Surrogate-model predictions for real and hypothetical materials (not simulated directly):

Calculations on the (011) surface plane of Tc2Ni3PdI3Cl9 (P2_1/c) with ML-r²SCAN yield a VBM depth below vacuum of 6.1 eV.
With ML-r²SCAN, we obtain for W on top of Ge (111) an interfacial energy σ of 1.8 J/m2.
Calculations on the (102) surface plane of disodium disulfate (Na2S2O7) (P-1) with ML-RPBE yield a nitrogen adsorption energy calculated with the RPBE functional of 2.9 eV.
Calculations on Pb2SeS (R3m) with ML-r2SCAN and r2SCAN+rVV10 yield a static εr of 74.